DyBiMoO6 (P312) was studied in ML-r2SCAN + SOC (remark: 4f levels left out), where its r2SCAN band gap with spin-orbit coupling equals 1.27 eV.
Within ML-r2SCAN + SOC, C5H5BrCuN3Se2 (P-1) is found to have a r2SCAN band gap with spin-orbit coupling of 1.27 eV.
CaRe2O8 (R-3c) was studied in ML-r2SCAN + SOC, where its r2SCAN band gap with spin-orbit coupling equals 4.44 eV.
Within ML-r2SCAN + SOC, Se18H32Br8O6PtS4 (P-1) is found to have a r2SCAN band gap with spin-orbit coupling of 1.31 eV.
Within ML-r2SCAN + SOC, AgGa2O2(PO4) (C2/c) is found to have a r2SCAN band gap with spin-orbit coupling of 2.45 eV.
Within ML-r2SCAN + SOC, NaYGaS2O9 (P1) is found to have a r2SCAN band gap with spin-orbit coupling of 3.81 eV.
Within ML-r2SCAN + SOC, Sr5Ga6GeAs6P2 (P21/c) is found to have a r2SCAN band gap with spin-orbit coupling of 0.76 eV.
RaTe3O8 (P-1) was studied in ML-r2SCAN + SOC, where its r2SCAN band gap with spin-orbit coupling equals 2.94 eV.
Rb4Mg2S5 (P1) was studied in ML-r2SCAN + SOC, where its r2SCAN band gap with spin-orbit coupling equals 2.48 eV.
Within ML-r2SCAN + SOC, Tl2Sr2TiNb2O10 (Fmm2) is found to have a r2SCAN band gap with spin-orbit coupling of 1.89 eV.
C10F18O2 (C2) was studied in ML-r2SCAN + SOC, where its r2SCAN band gap with spin-orbit coupling equals 4.79 eV.
Within ML-r2SCAN + SOC, Sr3Ga4P6 (P21/m) is found to have a r2SCAN band gap with spin-orbit coupling of 0.91 eV.
Within ML-r2SCAN + SOC, C6H18Cl4N2Cu (P-1) is found to have a r2SCAN band gap with spin-orbit coupling of 1.33 eV.
Within ML-r2SCAN + SOC, Fr10Cu2Bi3Sb (R-3m) is found to have a r2SCAN band gap with spin-orbit coupling of 0.52 eV.
S20H8Cl10O4 (P-1) was studied in ML-r2SCAN + SOC, where its r2SCAN band gap with spin-orbit coupling equals 2.14 eV.
KSrF3 (Ibca) was studied in ML-r2SCAN + SOC, where its r2SCAN band gap with spin-orbit coupling equals 6.80 eV.